Rough figures, taken from calculations and perturbed at random.

The entry for trigonal Te(10-10) on cubic ZnTe(110) records the approximate r2SCAN+rVV10 with HSE06 band edges valence offset (film less substrate) as about 0.01 eV.
If you need the valence offset (film less substrate) for Cm ScAl3N4(010) [wurtzite (11-20)] on P-3m1 Tm2O2S(0001) (remark: 4f levels left out), approximate r2SCAN+rVV10 with HSE06 band edges gives about -0.56 eV.
The approximate r2SCAN+rVV10 with HSE06 band edges functional places the valence offset (film less substrate) for P-4m2 InGaSb2(100) [zincblende (110)] on P63mc BeO(10-10) at 4.48 eV.
When I-4 BPO4(100) on Fm-3m PbSe(100) is treated with approximate r2SCAN+rVV10 with HSE06 band edges, the valence offset (film less substrate) is about -6.90 eV.
We report the approximate r2SCAN+rVV10 with HSE06 band edges valence offset (film less substrate) for hexagonal AlN(10-10) on NaCl-type NaI(100) as -0.20 eV.
Entry for R3m GeTe(11-20) on P-4m2 InGaAs2(100) [zincblende (110)]: approximate r2SCAN+rVV10 with HSE06 band edges valence offset (film less substrate) = 0.67 eV.
For orthorhombic InSbS3(001) on trigonal Tm2O2S(01-11) (remark: 4f levels left out), the valence offset (film less substrate) expected from approximate r2SCAN+rVV10 with HSE06 band edges is -0.66 eV.
Within approximate r2SCAN+rVV10 with HSE06 band edges, the valence offset (film less substrate) for pyroxene-type BiGaO3(010) on rhombohedral AgScO2(0001) comes to about -0.45 eV.
Applied to monoclinic La2SiO5(100) on t-HfO2(001), approximate r2SCAN+rVV10 with HSE06 band edges gives the valence offset (film less substrate) as about 1.19 eV.
For C2/m Al2O3(100) on Fm-3m HgF2(110), we find the approximate r2SCAN+rVV10 with HSE06 band edges valence offset (film less substrate) to be about 0.4 eV.
The predicted valence offset (film less substrate) for P-3m1 SrZn2As2(0001) on P63/mmc MnTe(0001), using approximate r2SCAN+rVV10 with HSE06 band edges, is 0.30 eV.
Approximate r2SCAN+rVV10 with HSE06 band edges puts the valence offset (film less substrate) for anticotunnite Cs2S(001) on tetragonal SrTiN2(001) at -0.95 eV.
